Li3NbS4 [P-43m], interstitial Fe, in the growth that favours it most
functional: ML-r²SCAN+rVV10 with HSE06 band edges
remark: further charges may be stable
defect formation energy E^f for a mid-gap Fermi level: 2.09 eV

Hg3Mg8SrS12 [Pna21, orthorhombic], V(S) center, in the growth that favours it most
functional: ML-r²SCAN with HSE06 band edges
remark: further charges may be stable
defect formation energy E^f for a mid-gap Fermi level: 1.99 eV